Estimated by a model fitted to DFT

We ran surrogate r²SCAN+rVV10 on Bi(0001) (R-3m)/TmMg(100) (Pm-3m) and found that its work of separation is 1.86 J/m².